Machine-learning estimates for known or invented materials (not first-principles results)

## amorphous Sr74Ti13P8Al5 oxide
ML-r2SCAN meta-GGA results
remark: a learned potential made the glass
static relative permittivity εr: 13.1

## glassy Ta2O5-ZrO2-La2O3 (molar ratio 75.7:19.8:4.5)
ML-r2SCAN meta-GGA results
remark: a learned potential made the glass
static relative permittivity εr: 19.7

## glassy ZnO-Ta2O5 (molar ratio 82.4:17.6)
ML-r2SCAN meta-GGA results
remark: a learned potential made the glass
static relative permittivity εr: 16.1

## glassy WO1.69N0.87
ML-r2SCAN meta-GGA results
remark: a learned potential made the glass
static relative permittivity εr: 16.3